Surrogate-model predictions for materials that may not exist (not calculations)

ML-DFT (r2SCAN) gives SbTa on an amorphous Al2O3 substrate (remark: a learned potential made the glass; this method failed a lab check) a WF_eff of 4.70 eV. ML-DFT (r2SCAN) predicts that Cr3Mo on amorphous ZrO2 (remark: a learned potential made the glass; this method failed a lab check) has a WF_eff of 4.06 eV. ML-DFT (r2SCAN) gives GaW on an amorphous HfO2 substrate, with 4.5 O/nm² at the interface (remark: a learned potential made the glass; this method failed a lab check) a WF_eff of 4.41 eV. ML-DFT (r2SCAN) predicts that Au3Pt on an amorphous HfSiO4 substrate, with 2 O/nm² at the interface (remark: a learned potential made the glass; this method failed a lab check) has a WF_eff of 5.98 eV. ML-DFT (r2SCAN) predicts that CrPt on an amorphous HfO2 substrate (remark: a learned potential made the glass; this method failed a lab check) has a WF_eff of 4.36 eV. ML-DFT (r2SCAN) predicts that crystalline Ni3TaC4 on an amorphous HfO2 substrate (remark: a learned potential made the glass; this method failed a lab check) has a WF_eff of 4.39 eV. ML-DFT (r2SCAN) predicts that Mg3Hf on an amorphous Al2O3 substrate, with 7 O/nm² at the interface (remark: a learned potential made the glass; this method failed a lab check) has a WF_eff of 3.22 eV. ML-DFT (r2SCAN) predicts that SnHf on an amorphous Al2O3 substrate (remark: a learned potential made the glass; this method failed a lab check) has a WF_eff of 4.01 eV. ML-DFT (r2SCAN) gives crystalline W3VC4 on an amorphous HfSiO4 substrate (remark: a learned potential made the glass; this method failed a lab check) a WF_eff of 4.63 eV. ML-DFT (r2SCAN) gives crystalline Rh3Ga on an amorphous HfO2 substrate, with 2 O/nm² at the interface (remark: a learned potential made the glass; this method failed a lab check) a WF_eff of 5.06 eV. ML-DFT (r2SCAN) predicts that crystalline NbZrN2 on an amorphous Al2O3 substrate, with 7 O/nm² at the interface (remark: a learned potential made the glass; this method failed a lab check) has a WF_eff of 5.21 eV. ML-DFT (r2SCAN) gives Zn3Lu on an amorphous ZrO2 substrate (remark: a learned potential made the glass; this method failed a lab check) a WF_eff of 3.65 eV. ML-DFT (r2SCAN) predicts that CuSb on an amorphous SiO2 substrate (remark: a learned potential made the glass; this method failed a lab check) has a WF_eff of 4.42 eV. ML-DFT (r2SCAN) predicts that largely disordered ReY on an amorphous HfO2 substrate (remark: a learned potential made the glass; this method failed a lab check) has a WF_eff of 3.40 eV. ML-DFT (r2SCAN) gives crystalline AuW on an amorphous Al2O3 substrate, with 7 O/nm² at the interface (remark: a learned potential made the glass; this method failed a lab check) a WF_eff of 5.65 eV. ML-DFT (r2SCAN) predicts that Be3Co on an amorphous HfO2 substrate, with 7 O/nm² at the interface (remark: a learned potential made the glass; this method failed a lab check) has a WF_eff of 3.71 eV. ML-DFT (r2SCAN) gives crystalline Nb3Ru on an amorphous ZrO2 substrate, with 2 O/nm² at the interface (remark: a learned potential made the glass; this method failed a lab check) a WF_eff of 3.84 eV. ML-DFT (r2SCAN) gives crystalline Ta3MoN4 on an amorphous ZrO2 substrate, with 7 O/nm² at the interface (remark: a learned potential made the glass; this method failed a lab check) a WF_eff of 5.03 eV. ML-DFT (r2SCAN) predicts that crystalline Hf3Zr on an amorphous HfSiO4 substrate (remark: a learned potential made the glass; this method failed a lab check) has a WF_eff of 3.89 eV. ML-DFT (r2SCAN) gives crystalline Mo3Ru on an amorphous Al2O3 substrate (remark: a learned potential made the glass; this method failed a lab check) a WF_eff of 4.35 eV. ML-DFT (r2SCAN) gives crystalline VWC2 on an amorphous HfO2 substrate (remark: a learned potential made the glass; this method failed a lab check) a WF_eff of 4.39 eV. ML-DFT (r2SCAN) predicts that Sr3Co on an amorphous HfSiO4 substrate (remark: a learned potential made the glass; this method failed a lab check) has a WF_eff of 3.64 eV. ML-DFT (r2SCAN) gives Mn3Ta on an amorphous ZrO2 substrate (remark: a learned potential made the glass; this method failed a lab check) a WF_eff of 4.08 eV. ML-DFT (r2SCAN) predicts that largely disordered TaY on an amorphous ZrO2 substrate, with 4.5 O/nm² at the interface (remark: a learned potential made the glass; this method failed a lab check) has a WF_eff of 3.48 eV.